Output of a DFT surrogate for possibly hypothetical materials (not calculations):

[ML-DFT-r2SCAN] AsPd (Pnma), (100) surface: surface energy = 0.65 J/m2
[ML-r²SCAN+rVV10] amorphous Nb44Ta34Zr22 oxide (remark: a learned potential made the glass): density = 5.64 g/cm³
[an ML model of a learned potential] amorphous silicon magnesium oxynitride (Mg/(Si+Mg) = 0.09, N/(N+O) = 0.35): density = 2.60 g/cm³
[ML-r²SCAN+rVV10] VN(100)/1L SnS2 junction: unrelaxed work of separation = 0.86 J/m²
[ML-DFT-r2SCAN] W3Os/a-HfO2 interface (remark: a learned potential made the glass; this method failed a lab check): effective work function = 3.97 eV
[ML-r²SCAN+rVV10] Be3MgTe4 (Pm): shear modulus = 28.1 GPa
[an ML model of a dielectric-dependent hybrid+SOC] BaTi0.25Zr0.75O3/Sr0.5Ba0.5TiO3 on NaTaO3(001) (remark: this method failed a lab check): electron barrier from the first layer into the second = -0.57 eV
[ML-DFT-r2SCAN] niobium, dilute limit of Mg doping: heat of solution from its element = 0.73 eV
[ML-DFT-r2SCAN] Ba2GaSbN (P21/m), neutral N vacancy, N-rich: formation energy = 1.31 eV
[ML-DFT-r2SCAN] VNi2Ga/ZnSe(001): interface energy = 0.78 J/m²
[ML-DFT-r2SCAN] Zn on 3C-SiC(001): interface energy = 1.74 J/m²
[ML-DFT-r2SCAN] TlCu2Fr (Pmma), (001) surface: surface energy = 0.10 J/m2
[ML-r²SCAN+U] Y4FeMgO8 (P-1) (remark: without LO-TO splitting): highest zone-center phonon frequency = 622 cm-1
[ML-DFT-HSE06] Pd2ZnK2O6 (C2/m): predicted band gap = 3.03 eV
[ML-r²SCAN+rVV10] a-Nb0.63K0.25Si0.12O1.94 (remark: a learned potential made the glass): density = 3.74 g/cm³
[an ML model of a learned potential] a-Ge0.08As0.06Te0.67Se0.19: density = 5.29 g/cm³